Crystal & Theory & Remark & Valence offset (film less substrate) [eV] \\
\hline
P63mc BeO(10-10) on Fm-3m Mg2Sn(110), fit 4 & ML-r²SCAN+rVV10 with HSE06 band edges & - & -5.37 \\
rhombohedral Al₂O₃(01-12) on a cubic CaF₂(110) substrate & ML-r²SCAN+rVV10 with HSE06 band edges & - & 2.60 \\
cubic InAs(110) on an orthorhombic PbZrO₃(100) substrate, coincidence cell 2 & ML-r²SCAN+rVV10 with HSE06 band edges & - & 1.00 \\
tetragonal CuAlTe₂(001) on a monoclinic TaON(111) substrate & ML-r²SCAN+rVV10 with HSE06 band edges & - & 1.97 \\
cubic CaO(100) on an orthorhombic BeO₂H₂(001) substrate & ML-r²SCAN+rVV10 with HSE06 band edges & - & 1.98 \\
rhombohedral MgCN₂(11-20) on a monoclinic ZrO₂(110) substrate & ML-r²SCAN+rVV10 with HSE06 band edges & - & 1.11 \\
F-43m InSb(110) on I4/m Ba2CaWO6(001) & ML-r²SCAN+rVV10 with HSE06 band edges & - & 3.06 \\
tetragonal LaCuOSe(101) on a rhombohedral Ba₂PCl(0001) substrate & ML-r²SCAN+rVV10 with HSE06 band edges & - & -0.37 \\
tetragonal ZnF₂(100) on a monoclinic SnNb₂O₆(100) substrate & ML-r²SCAN+rVV10 with HSE06 band edges & - & -4.25 \\
Fm-3m AgBr(100) on P3121 Te(10-10) & ML-r²SCAN+rVV10 with HSE06 band edges & - & -0.69 \\
Pnma GeSe(100) on P41212 TeO2(101) & ML-r²SCAN+rVV10 with HSE06 band edges & - & 2.42 \\
orthorhombic PtO₂(110) on a trigonal Te(10-10) substrate & ML-r²SCAN+rVV10 with HSE06 band edges & - & -1.18 \\
tetragonal InGaP₂(001) [zincblende (100)] on a tetragonal AgInS₂(110) substrate & ML-r²SCAN+rVV10 with HSE06 band edges & - & 0.48 \\
P-62m CaP(10-10) on R-3m Sb2Te2Se(0001) & ML-r²SCAN+rVV10 with HSE06 band edges & - & 0.27 \\
cubic NaF(100) on a tetragonal Pb₂ZrTiO₆(110) [perovskite (100)] substrate & ML-r²SCAN+rVV10 with HSE06 band edges & - & -3.67 \\
orthorhombic RbO(011) on a cubic ZnS(100) substrate & ML-r²SCAN+rVV10 with HSE06 band edges & - & 2.01 \\
cubic ErAuSn(110) on a monoclinic ZrS₃(001) substrate & ML-r²SCAN+rVV10 with HSE06 band edges & 4f levels left out & 1.65 \\
tetragonal SrHCl(001) on a rhombohedral YOF(0001) substrate, coincidence cell 3 & ML-r²SCAN+rVV10 with HSE06 band edges & - & 0.99 \\
rhombohedral Ga₂O₃(01-12) on an orthorhombic RuGa₂(010) substrate & ML-r²SCAN+rVV10 with HSE06 band edges & - & -3.83 \\
tetragonal InGaAs₂(112) [zincblende (110)] on a hexagonal Ba₄Ta₂O₉(10-10) substrate, coincidence cell 2 & ML-r²SCAN+rVV10 with HSE06 band edges & - & 1.79 \\
R-3 TiNb3O6(11-20) on R-3c AlF3(01-12) & ML-r²SCAN+rVV10 with HSE06 band edges & - & 5.91 \\
orthorhombic InBr(110) on a tetragonal AlGaAs₂(100) [zincblende (110)] substrate & ML-r²SCAN+rVV10 with HSE06 band edges & - & -0.18 \\
cubic GaP(111)B on a rhombohedral Sb₂Te₃(0001) substrate, coincidence cell 2 & ML-r²SCAN+rVV10 with HSE06 band edges & - & 0.16 \\
orthorhombic Sb₂Se₃(101) on a cubic LiCl(100) substrate & ML-r²SCAN+rVV10 with HSE06 band edges & - & 2.01 \\